Rough figures, taken from calculations and perturbed at random.

The predicted conduction offset (film less substrate) for SnTe(111) (Fm3̄m) on GeSb₂Te₄(0001) (R3̄m), using approximate r2SCAN+rVV10 with HSE06 band edges, is about 0.0 eV.
For the conduction offset (film less substrate) of ZnSe(100) (F4̄3m) on AlInN₂(100) (Pmc2₁) [wurtzite (11-20)], approximate r2SCAN+rVV10 with HSE06 band edges yields about -0.06 eV.
The approximate r2SCAN+rVV10 with HSE06 band edges result for the conduction offset (film less substrate) of InGaO₃(0001) (P6₃/mmc) on Mg₂GeO₄(111) (Fd3̄m) is about -2.49 eV.
Approximate r2SCAN+rVV10 with HSE06 band edges predicts the conduction offset (film less substrate) for CdP₂(100) (Pna2₁) on Te(101̄0) (P3₁21) to be 1.62 eV.
The approximate r2SCAN+rVV10 with HSE06 band edges value of the conduction offset (film less substrate) for Ge(110) (Fd3̄m) on GdScO₃(001) (Pnma) (remark: 4f levels left out) is about -2.54 eV.
The approximate r2SCAN+rVV10 with HSE06 band edges data give the conduction offset (film less substrate) for MgAl₂O₄(111) (Fd3̄m) on Nb₂O₅(100) (C2/c) as about 3.13 eV.
In the case of Sb₂Se₃(100) (Pnma) on BaTiO₃(112̄0) (R3m), the conduction offset (film less substrate) from approximate r2SCAN+rVV10 with HSE06 band edges is -0.56 eV.
For reference, the approximate r2SCAN+rVV10 with HSE06 band edges conduction offset (film less substrate) for Sr₄As₂O(001) (I4/mmm) on AlF₃(011̄2) (R3̄c) is about 0.1 eV.
With exchange and correlation described by approximate r2SCAN+rVV10 with HSE06 band edges, the conduction offset (film less substrate) for ScAlN₂(010) (Pmc2₁) [wurtzite (10-10)] on RbAlF₄(001) (P4/mbm) is about -1.14 eV.
In the case of P-3m1 Ba3MgNb2O9(0001) on C2/c Ta2O5(100), the conduction offset (film less substrate) from approximate r2SCAN+rVV10 with HSE06 band edges is about 1.34 eV.
Estimated conduction offset (film less substrate) for P-3m1 La2O3(0001) on R3m InSe(0001) (approximate r2SCAN+rVV10 with HSE06 band edges): 4.12 eV.
Entry for C2/m BaBiO3(111) on Fm-3m MgO(100): approximate r2SCAN+rVV10 with HSE06 band edges conduction offset (film less substrate) = about -4.80 eV.
The approximate r2SCAN+rVV10 with HSE06 band edges value of the conduction offset (film less substrate) for Sr₂TiO₄(001) (I4/mmm) on SrCuAs(101̄0) (P6₃/mmc) is -0.57 eV.
Within the approximate r2SCAN+rVV10 with HSE06 band edges approximation, the conduction offset (film less substrate) for Amm2 BaTiO3(100) on Ia-3 Mg3P2(100) takes the value -1.96 eV.
Note that the approximate r2SCAN+rVV10 with HSE06 band edges conduction offset (film less substrate) for CdS(111)A (F4̄3m) on Ag₂BaSnS₄(100) (I222) is -0.79 eV.
If you need the conduction offset (film less substrate) for Cu₂CdGeTe₄(103) (I4̄2m) on MoS₂(0001) (R3m), approximate r2SCAN+rVV10 with HSE06 band edges gives 0.2 eV.
